These calculated values have been blurred a little, so none is exact.

We report the approximate HSE binding energy of the complex (neutral defects, positive = bound) for Ga on Sn's site next to Ga on Sn's site in rutile SnO2 (P42/mnm) as 0.77 eV.
Approximate HSE predicts the binding energy of the complex (neutral defects, positive = bound) for the Re(Mo)–H(i) pair in 2H-MoS2 (remark: the donor level of Re_Mo is probably too deep) to be 0.9 eV.
The binding energy of the complex (neutral defects, positive = bound) obtained with approximate HSE for the Cl(S)–F(S) pair in molybdenite (MoS2) (P6_3/mmc, #194) is 0.41 eV.
As for As on Si's site next to P on Ge's site in zinc-blende SiGe (F-43m, an ordered alloy) (remark: As_Si–P_Ge can rearrange into a lower defect), the binding energy of the complex (neutral defects, positive = bound) with approximate HSE comes out at about 0.97 eV.
Property: binding energy of the complex (neutral defects, positive = bound); system: C on Si's site next to interstitial F in diamond cubic Si (Fd-3m); approximate HSE value: 0.82 eV.
For F on O's site next to N on O's site in cubic Sc2O3 (Ia-3), the binding energy of the complex (neutral defects, positive = bound) at the approximate HSE level of theory is about 3.71 eV.
Our approximate HSE estimate of the binding energy of the complex (neutral defects, positive = bound) for the F(O)–O(i) pair in β-Ga2O3 (C2/m, #12) (remark: F_O–O_i(0) has rearranged away from the named sites) is 2.6 eV.
The approximate HSE value of the binding energy of the complex (neutral defects, positive = bound) for the As(Ge)–Ga(Ge) pair in rutile GeO2 is about 4.4 eV.
What does approximate HSE give for the binding energy of the complex (neutral defects, positive = bound) of the C(N)–Li(Al) pair in AlN (remark: C_N–Li_Al can rearrange into a lower defect)? about 1.09 eV.
